Estimates for ideal, clean interfaces

## face-centered cubic Ag(111) grown on A15 Nb<sub>3</sub>Au(110)
surrogate r²SCAN+rVV10 results
work per unit area to separate the interface into two free surfaces: 2.93 J m-2

## rhombohedral InF<sub>3</sub>(0001) grown on cubic C(111)
surrogate r²SCAN+rVV10 results
work per unit area to separate the interface into two free surfaces: 1.11 J m-2

## rhombohedral PdCoO<sub>2</sub>(0001) grown on cubic CdS(111)B
surrogate r²SCAN+rVV10 results
remark: this method failed a lab check: work of separation
work per unit area to separate the interface into two free surfaces: 2.67 J m-2

## bcc Li(110) grown on trigonal Sm<sub>2</sub>O<sub>2</sub>S(01-11)
surrogate r²SCAN+rVV10 results
remark: this method failed a lab check: work of separation
work per unit area to separate the interface into two free surfaces: 1.28 J m-2